{"formula": "SrCdPbSe2O2", "sg": "C2/m", "xc": "ML-r²SCAN+rVV10", "hole mass [m_e]": 0.87}